Estimated by a model fitted to DFT

{"compound": "I-4 Ni3P(110) on Pm-3m CsPbCl3(100)", "method": "estimated r²SCAN+rVV10", "remark": "this method failed a lab check: work of separation", "ideal work of separation (W_sep) [J m-2]": 0.8}
{"compound": "ZnO2H2(010) [P2_12_12_1] with an Y2C(0001) [R-3m] overlayer", "method": "estimated r²SCAN+rVV10", "remark": "this method failed a lab check: work of separation", "ideal work of separation (W_sep) [J m-2]": 2.37}
{"compound": "ScAl3(111) [Pm-3m] with a Ni3S2(10-11) [R32] overlayer", "method": "estimated r²SCAN+rVV10", "ideal work of separation (W_sep) [J m-2]": 2.08}
{"compound": "K(111) [Im-3m] with a CuS(0001) [P6_3/mmc] overlayer", "method": "estimated r²SCAN+rVV10", "ideal work of separation (W_sep) [J m-2]": 1.43}